Estimates, from a fitted model

# ML-estimated work function [electronvolts]; ML-estimated polycrystalline bulk modulus [GPa]; ML-estimated formation enthalpy [eV/atom]; ML-estimated volume per atom [Å³]
GaSn2, 4.24 52 -0.05 24.5
Nb₄Ga₀.₀₄SiSb₁.₉₆Pt₀.₁₄, 4.45 140 -0.52 18.70
BaAgSF, 4.64 56 -2.2 21.0
NiSe₁₄Cr₉, 5.16 70 -0.68 19.27
Si₂Te, 4.63 33.6 -0.09 24.7
Hf0.8Fe0.2, 3.77 121 -0.13 19.84
K2CuBr4, 5.40 15.1 -1.4 31.6
Cd₉Sr₁₆, 2.65 20.6 -0.22 40.0